These calculated values have been blurred a little, so none is exact.

Applied to Immm RbO(011) on P63/mmc BN(0001), approximate r2SCAN+rVV10 with HSE06 band edges gives the conduction offset (film less substrate) as about 2.06 eV.
The conduction offset (film less substrate) that approximate r2SCAN+rVV10 with HSE06 band edges assigns to tetragonal BiOBr(001) covered by tetragonal K2PtCl4(111) is 1.7 eV.
For I4/mmm Th2N2Te(101) on Amm2 La4O4Se3(100), approximate r2SCAN+rVV10 with HSE06 band edges gives the conduction offset (film less substrate) as about 1.16 eV.
For the conduction offset (film less substrate) of cubic CdTe(110) covered by hexagonal BaNiO3(11-20), approximate r2SCAN+rVV10 with HSE06 band edges yields 0.6 eV.
Q: What is the approximate r2SCAN+rVV10 with HSE06 band edges conduction offset (film less substrate) for cubic Mg2Sn(110) covered by 1:2 ordered perovskite Ba3MgNb2O9(11-20)? A: 0.01 eV.
In the approximate r2SCAN+rVV10 with HSE06 band edges description of rhombohedral CaCO3(0001) covered by rhombohedral ZnGeO3(0001), the conduction offset (film less substrate) is -2.50 eV.
Based on approximate r2SCAN+rVV10 with HSE06 band edges, the conduction offset (film less substrate) for tetragonal BaTe3(001) covered by orthorhombic perovskite NdScO3(101) (remark: 4f levels left out) is estimated at 3.13 eV.
The entry for hexagonal SrIn2P2(0001) covered by PuBr3-type DyCl3(001) (remark: 4f levels left out) records the approximate r2SCAN+rVV10 with HSE06 band edges conduction offset (film less substrate) as 0.05 eV.
Result for cubic SrTiO3(100) covered by cubic YN(100), approximate r2SCAN+rVV10 with HSE06 band edges level, conduction offset (film less substrate): -0.5 eV.
Question: For tetragonal Ca4As2O(103) covered by trigonal Li2ZrF6(10-10), what is the conduction offset (film less substrate) in approximate r2SCAN+rVV10 with HSE06 band edges? Answer: about 0.05 eV.
For trigonal PtS2(0001) covered by rhombohedral CdCN2(11-20), we find the approximate r2SCAN+rVV10 with HSE06 band edges conduction offset (film less substrate) to be about 2.75 eV.
In this work, the conduction offset (film less substrate) for monoclinic Y2SiO5(10-1) covered by monoclinic HfO2(11-1) at the approximate r2SCAN+rVV10 with HSE06 band edges level is -0.58 eV.
For spinel MgSc2S4(110) covered by tetragonal Ba3SiO5(112), the conduction offset (film less substrate) expected from approximate r2SCAN+rVV10 with HSE06 band edges is 1.71 eV.
